1. GdAlO₃ (001) (Pnma)/ZnO (0001)B (P6₃mc) interface, fit 2: ML-r2SCAN+rVV10 (remark: this method failed a lab check) interfacial work of separation 2.03 J m⁻²
2. CdS (111)A (F4̄3m)/Tm₂O₂S (0001) (P3̄m1) interface: ML-r2SCAN+rVV10 (remark: this method failed a lab check) interfacial work of separation 0.64 J m⁻²